Estimates, from a fitted model

Columns: ML-estimated volume per atom [Å³]; ML-estimated thermal conductivity [W m⁻¹ K⁻¹]; ML-estimated melting temperature T_m [kelvins]; ML-estimated enthalpy of formation [eV/atom]
NaCd$_2$: 24.4, 45.6, 670, -0.12
LaRh$_3$O: 15.47, 17.4, 1800, -1.15
Sm$_2$Zn$_5$Pb (space group Cmcm): 20.7, 13.8, 1300, -0.47
KSrB5CuTe10: 27.5, 1.20, 940, -0.29
K$_4$Cd$_9$Ir$_2$S$_6$Cl$_{18}$: 26.0, 0.62, 790, -1.23
Sr2Ce2Si4H2CO16: 12.63, 2.22, 1500, -3.01
Cu3H6NdO6P3: 12.17, 1.48, 840, -1.32
CoPF9O6Br3: 14.98, 1.01, 430, -1.37
ordered Ba$_{0.5}$Ca$_{0.5}$Al$_2$O$_4$: 13.30, 2.74, 2100, -3.47
LiIn$_2$H$_5$S (space group P2$_1$/c): 14.99, 2.03, 490, -0.17
Sm$_3$GaS$_5$O: 20.5, 1.60, 1700, -2.28
AsCu$_2$H$_7$O$_9$Sr: 9.72, 1.82, 850, -1.34
EuFeSe$_3$ (space group Pnma): 22.7, 1.29, 1200, -1.15
SmSbO$_4$ (samarium orthoantimonate): 13.16, 5.2, 2000, -2.66
K$_2$Li$_8$ZnH$_{10}$N$_2$ (space group C2/c): 11.09, 2.18, 710, -0.41
Na8IrO6: 13.20, 3.16, 1200, -1.48